Surrogate-model predictions

| Compound | Theory | Remark | Result |
|---|---|---|---|
| Cmcm Zr3AlN(001) on Cccm SrGa2Te4(010) | ML-predicted r2SCAN+rVV10 | this method failed a lab check: work of separation | separation work 1.49 J m-2 |
| orthorhombic LaRhO3(110)/hexagonal MoSe2(0001) interface | ML-predicted r2SCAN+rVV10 | - | separation work 0.75 J m-2 |
| rhombohedral Bi(0001)/monoclinic SrBiO3(011) interface | ML-predicted r2SCAN+rVV10 | this method failed a lab check: work of separation | separation work 0.52 J m-2 |
| Pt(111)–TaSi2(0001) (C40 type) interface | ML-predicted r2SCAN+rVV10 | this method has passed no lab check, and failed one on pairs that react | ideal work of separation (W_sep) 4.52 J m-2 |